## cubic strontium yttrate (SrY2O4) [Fd-3m], Zr_Y, in the growth that favours it most
ML-r²SCAN with HSE06 band edges results
remark: further charges may be stable
defect formation enthalpy with the Fermi energy at midgap: -1.34 eV

## SrSiO3 [C2/c], N on O's site
ML-HSE results
remark: further charges may be stable
(0/−1) acceptor level above the valence band: 2.36 eV